Estimates for ideal, clean interfaces

Pnma YAlO3(100) on P42/mnm GeO2(100) by ML-r2SCAN+rVV10 => work of separation 1.37 J/m²
cubic InAs(111)A/trigonal CaMg2Bi2(0001) junction by ML-r2SCAN+rVV10 => work of separation 0.75 J/m²
CsCl-type TmTl(110)/bcc Nb(110) junction by ML-r2SCAN+rVV10 => work of separation 2.81 J/m²
cubic Li3Sb(111)/tetragonal SnO2(100) junction by ML-r2SCAN+rVV10 => work of separation 1.31 J/m²
antifluorite Ir2P(111)/orthorhombic Pt3Ge2(100) junction by ML-r2SCAN+rVV10 => work of separation 3.44 J/m²
tetragonal TiSb2(110)/monoclinic CaGa4O7(100) junction by ML-r2SCAN+rVV10 (remark: this method failed a lab check: work of separation) => work of separation 1.75 J/m²
R-3c Zr3O(10-11) on P4/mbm Nb3B2(100) by ML-r2SCAN+rVV10 => work of separation 4.07 J/m²
fcc Ac(110)/L12 ThRh3(111) junction by ML-r2SCAN+rVV10 => work of separation 2.9 J/m²
cubic AuZn(100)/cubic CdTe(110) junction by ML-r2SCAN+rVV10 (remark: this method failed a lab check: work of separation) => work of separation 0.86 J/m²
cubic PdCu3(111)/cubic Ir(111) junction by ML-r2SCAN+rVV10 => work of separation 4.55 J/m²
P-3m1 Li2CeN2(0001) on C2221 Y3TaO7(110) by ML-r2SCAN+rVV10 => work of separation 1.22 J/m²
I-42d CuAlS2(101) on I-42d AgInSe2(110) by ML-r2SCAN+rVV10 => work of separation 0.76 J/m²
Fd-3m PrPt2(111) on P42/mnm MgF2(101) by ML-r2SCAN+rVV10 (remark: this method failed a lab check: work of separation) => work of separation 1.1 J/m²
cubic NaF(100)/tetragonal TlInTe2(211) junction by ML-r2SCAN+rVV10 => work of separation 0.32 J/m²
C15 ZrW2(110)/cubic Ba3SnO(100) junction by ML-r2SCAN+rVV10 => work of separation 2.22 J/m²
hexagonal WC(10-10)/cubic ScF3(110) junction by ML-r2SCAN+rVV10 (remark: this method failed a lab check: work of separation) => work of separation 0.66 J/m²
hexagonal Yb3Si5(10-11)/cubic CoO(100) junction by ML-r2SCAN+rVV10 (remark: this method failed a lab check: work of separation) => work of separation 1.1 J/m²
tetragonal CuAl2(110)/cubic YPt3(111) junction by ML-r2SCAN+rVV10 => work of separation 3.54 J/m²
tetragonal Pd4S(100)/hexagonal Nb2GaC(0001) junction by ML-r2SCAN+rVV10 => work of separation 4.9 J/m²
fcc Cu(111)/rock-salt MgO(100) junction by ML-r2SCAN+rVV10 (remark: this method failed a lab check: work of separation) => work of separation 0.81 J/m²
tetragonal Cu2CdGeSe4(001)/cubic KMgF3(100) junction by ML-r2SCAN+rVV10 => work of separation 0.38 J/m²
Fm-3m InTe(111) on I4/mmm Bi2O2Te(103) by ML-r2SCAN+rVV10 (remark: this method failed a lab check: work of separation) => work of separation 0.63 J/m²
orthorhombic antiperovskite Sr3SiO(010)/tetragonal RbAlF4(001) junction by ML-r2SCAN+rVV10 => work of separation 0.63 J/m²
F-43m AlP(110) on P42/mnm SnO2(100) by ML-r2SCAN+rVV10 => work of separation 1.64 J/m²